Formula, Method, Remark, Result
amorphous Ta0.9N0.1O2.4 on GaN, ML-r2SCAN with hybrid band edges, a learned potential made the glass; this method failed a lab check, conduction band offset E_c(Ta0.9N0.1O2.4) − E_c(GaN) 1.19 eV
film of a-La0.9Sc0.1O1.5 on GaN, ML-r2SCAN with hybrid band edges, a learned potential made the glass; this method failed a lab check, conduction band offset E_c(La0.9Sc0.1O1.5) − E_c(GaN) 1.72 eV